magnesium mercury cadmium telluride (MgHg₂CdTe₄) (I4̄2m) | ML-r²SCAN+rVV10 and r²SCAN | elastic constant (C33) 50 GPa
strontium yttrium sulfide (Sr₂YS₃) (P3̄m1) | ML-r²SCAN+rVV10 | elastic constant (C33) 113 GPa
potassium mercury oxide (K₂HgO₂) (I4/mmm) | ML-r2SCAN | elastic constant (C33) 99 GPa
samarium orthoantimonate (SmSbO₄) (P2/c) | ML-r2SCAN | elastic constant (C33) 287 GPa